Learned estimates of DFT results for real and hypothetical materials.

With ML-r2SCAN, we obtain for Ga2Rh2MgSc (P-3m1) an interband part of Im ε(ω) at a photon energy of 5 eV of 7.8.